Machine-learning estimates (not calculations).

According to ML-r²SCAN and HSE06, La3PdInS7 (P6_3) has a largest thin-film piezoelectric coefficient e31,f of 0.8 C m⁻².

According to ML-r²SCAN, RbGaSeS (Cc) has a largest thin-film piezoelectric coefficient e31,f of 0.21 C m⁻².